Surrogate-model predictions

According to surrogate HSE06, the W_In-F_i associate in monoclinic InGaZnO4 [P2/m] (modeled as an ordered alloy) has a pairing energy for W_In (q = +2) + F_i (q = -1) → (W_In-F_i) (q = +1) (positive = bound) of 0.99 eV.
At the estimated HSE06 level, Sn on Ga's site next to Te on Sb's site in zinc-blende GaSb [F-43m] shows a pairing energy for Sn_Ga (q = +1) + Te_Sb (q = +1) → (Sn_Ga-Te_Sb) (q = +2) (positive = bound) of -0.31 eV.
At the ML-predicted HSE06 level, the Ca_La-Ga_La associate in hexagonal La2O3 [P-3m1] shows a pairing energy for Fermi level at the conduction band minimum (positive = bound) of -0.07 eV.
According to estimated r²SCAN, vacancy-assisted diffusion of substitutional indium on hafnium sites in monoclinic HfO2 (q = -5) has a migration barrier of 2.31 eV.
According to ML-predicted HSE06, W on B's site next to interstitial vanadium (V, which isn't a vacancy) in h-BN [P63/mmc] has a pairing energy for W_B (q = 0) + vanadium_i (q = +1) → (W_B-vanadium_i) (q = +1) (positive = bound) of 2.1 eV.
At the ML-estimated HSE06 level, the Li_Ga-O_i associate in hexagonal GaN shows a pairing energy for Li_Ga (q = +1) + O_i (q = +1) → (Li_Ga-O_i) (q = +2) (positive = bound) of 2.13 eV.
At the ML-estimated HSE06 level, Li on Ca's site next to interstitial Co in CaF2 [Fm-3m] shows a pairing energy for Li_Ca (q = -1) + Co_i (q = +2) → (Li_Ca-Co_i) (q = +1) (positive = bound) of 1.65 eV.
According to estimated HSE06, the Cr_i-O_i associate in corundum (Al2O3) (remark: shallow levels aren't counted) has a (0/-) level's depth below the conduction band minimum of 3.42 eV.